Predictions of a model fitted to DFT for materials that may not exist (not first-principles results).

With ML-r²SCAN with HSE06's shift, we obtain for amorphous Ge30Si35Se35 (at.%) (remark: a learned potential made the glass; this method failed a lab check) a predicted Tauc band gap of 1.1 eV. With ML-r²SCAN with HSE06's shift, we obtain for amorphous Ge28Si6Te21Se45 (at.%) (remark: a learned potential made the glass; this method failed a lab check) a predicted Tauc band gap of 1.0 eV. Calculations on amorphous Hf55Si30Mg15 oxide with ML-r²SCAN with HSE06's shift (remark: a learned potential made the glass; this method failed a lab check) yield a predicted Tauc band gap of 5.8 eV. With ML-r²SCAN with HSE06's shift, we obtain for amorphous Zr54Si46 oxynitride with 22% N (remark: a learned potential made the glass; this method failed a lab check) a predicted Tauc band gap of 4.0 eV. Calculations on amorphous (SiO2)0.687(B2O3)0.114(Al2O3)0.09(MgO)0.108 with ML-r²SCAN with HSE06's shift (remark: a learned potential made the glass; this method failed a lab check) yield a predicted Tauc band gap of 7.1 eV. Calculations on amorphous P75As17Hf8 oxide with ML-r²SCAN with HSE06's shift (remark: a learned potential made the glass; this method failed a lab check) yield a predicted Tauc band gap of 5.9 eV. Calculations on amorphous Si0.81B0.19O0.487N0.945 with ML-r²SCAN with HSE06's shift (remark: a learned potential made the glass; this method failed a lab check) yield a predicted Tauc band gap of 4.8 eV. With ML-r²SCAN with HSE06's shift, we obtain for amorphous As69P19Ba12 oxynitride with 48% N (remark: a learned potential made the glass; this method failed a lab check) a predicted Tauc band gap of 3.6 eV. With ML-r²SCAN with HSE06's shift, we obtain for amorphous Hf51Al42Si7 oxide (remark: a learned potential made the glass; this method failed a lab check) a predicted Tauc band gap of 5.8 eV. With ML-r²SCAN with HSE06's shift, we obtain for amorphous Zr24As34Te42 (at.%) (remark: a learned potential made the glass; this method failed a lab check) a predicted Tauc band gap of 1.1 eV. With ML-r²SCAN with HSE06's shift, we obtain for amorphous (HfO2)0.476(SiO2)0.307(ZrO2)0.159(Ta2O5)0.058 (remark: a learned potential made the glass; this method failed a lab check) a predicted Tauc band gap of 5.3 eV. With ML-r²SCAN with HSE06's shift, we obtain for amorphous Si0.81Ti0.19O0.781N0.813 (remark: a learned potential made the glass; this method failed a lab check) a predicted Tauc band gap of 3.5 eV. Calculations on amorphous (ZrO2)0.75(SiO2)0.18(HfO2)0.07 with ML-r²SCAN with HSE06's shift (remark: a learned potential made the glass; this method failed a lab check) yield a predicted Tauc band gap of 5.2 eV. With ML-r²SCAN with HSE06's shift, we obtain for amorphous P0.43Zr0.39Si0.18O1.201N0.676 (remark: a learned potential made the glass; this method failed a lab check) a predicted Tauc band gap of 3.9 eV. With ML-r²SCAN with HSE06's shift, we obtain for amorphous Sb5Ag39Pb56 (remark: a learned potential made the glass; this method failed a lab check) a predicted Tauc band gap of 1.3 eV. Calculations on amorphous Hf0.79Al0.21O1.756N0.092 with ML-r²SCAN with HSE06's shift (remark: a learned potential made the glass; this method failed a lab check) yield a predicted Tauc band gap of 4.8 eV. With ML-r²SCAN with HSE06's shift, we obtain for amorphous (TiO2)0.48(SrO)0.4(MgO)0.12 (remark: a learned potential made the glass; this method failed a lab check) a predicted Tauc band gap of 4.6 eV. Calculations on amorphous (Ga2O3)0.41(Al2O3)0.41(Nb2O5)0.18 with ML-r²SCAN with HSE06's shift (remark: a learned potential made the glass; this method failed a lab check) yield a predicted Tauc band gap of 4.5 eV. With ML-r²SCAN with HSE06's shift, we obtain for amorphous (Ta2O5)0.68(Bi2O3)0.32 (remark: a learned potential made the glass; this method failed a lab check) a predicted Tauc band gap of 4.2 eV. Calculations on amorphous Co45Ta36Al19 oxide with ML-r²SCAN with HSE06's shift (remark: a learned potential made the glass; this method failed a lab check) yield a predicted Tauc band gap of 4.4 eV. Calculations on amorphous (Al2O3)0.478(La2O3)0.212(SrO)0.23(Nb2O5)0.08 with ML-r²SCAN with HSE06's shift (remark: a learned potential made the glass; this method failed a lab check) yield a predicted Tauc band gap of 4.9 eV. With ML-r²SCAN with HSE06's shift, we obtain for amorphous (HfO2)0.817(In2O3)0.13(Bi2O3)0.053 (remark: a learned potential made the glass; this method failed a lab check) a predicted Tauc band gap of 4.3 eV. With ML-r²SCAN with HSE06's shift, we obtain for amorphous (SiO2)0.639(Al2O3)0.211(B2O3)0.15 (remark: a learned potential made the glass; this method failed a lab check) a predicted Tauc band gap of 6.9 eV. With ML-r²SCAN with HSE06's shift, we obtain for amorphous (CaO)0.87(Al2O3)0.13 (remark: a learned potential made the glass; this method failed a lab check) a predicted Tauc band gap of 4.7 eV. With ML-r²SCAN with HSE06's shift, we obtain for amorphous Sb23Te34Se43 (at.%) (remark: a learned potential made the glass; this method failed a lab check) a predicted Tauc band gap of 0.8 eV. Calculations on amorphous Al65Si29Sr6 oxide with ML-r²SCAN with HSE06's shift (remark: a learned potential made the glass; this method failed a lab check) yield a predicted Tauc band gap of 6.0 eV. With ML-r²SCAN with HSE06's shift, we obtain for amorphous (ZrO2)0.79(TiO2)0.113(HfO2)0.072(Bi2O3)0.026 (remark: a learned potential made the glass; this method failed a lab check) a predicted Tauc band gap of 4.4 eV. With ML-r²SCAN with HSE06's shift, we obtain for amorphous (La2O3)0.422(Bi2O3)0.302(HfO2)0.276 (remark: a learned potential made the glass; this method failed a lab check) a predicted Tauc band gap of 3.5 eV. With ML-r²SCAN with HSE06's shift, we obtain for amorphous Nb15Ge40Te32S13 (at.%) (remark: a learned potential made the glass; this method failed a lab check) a predicted Tauc band gap of 0.8 eV. Calculations on amorphous Hf0.78Al0.13Zr0.09O1.222N0.475 with ML-r²SCAN with HSE06's shift (remark: a learned potential made the glass; this method failed a lab check) yield a predicted Tauc band gap of 3.7 eV. With ML-r²SCAN with HSE06's shift, we obtain for amorphous Te0.7Si0.25Al0.05O0.505N0.98 (remark: a learned potential made the glass; this method failed a lab check) a predicted Tauc band gap of 2.4 eV. Calculations on amorphous Si57La25B18 oxynitride with 27% N with ML-r²SCAN with HSE06's shift (remark: a learned potential made the glass; this method failed a lab check) yield a predicted Tauc band gap of 5.1 eV.